Table 1. Selected properties of Ti0.8Ta0.2 (P6/mmm). ML-estimated c-axis length: 4.756 Å
Table 1. Selected properties of Cs3Ta2F9 (P63/mmc). ML-estimated c-axis length: 9.86 Å